Estimates, from a fitted model

For comparison, silicon dicarbide (SiC$_2$) has an ML-estimated highest phonon frequency of 148 meV.
For comparison, NaSiNO has an ML-estimated highest phonon frequency of 121 meV.
For comparison, Mo$_3$Cd$_2$Cr$_2$H$_2$O$_{18}$ has an ML-estimated highest phonon frequency of 190 meV.